{"compound": "B14H10CdZn6", "space_group": "P2/c", "method": "ML-r2SCAN+SOC", "SOC-corrected r2SCAN band gap [eV]": 1.71}